Surrogate-model predictions

* CaSe(100) [Fm-3m] on top of SrCaGe(001) [Pnma]: ML-estimated r²SCAN+rVV10 work of separation (WoS) 0.6 J m-2
* FeAl3Si2(100) [Pbcn] on top of MgCN2(01-12) [R-3m]: ML-estimated r²SCAN+rVV10 (remark: this method failed a lab check: work of separation) work of separation (WoS) 0.6 J m-2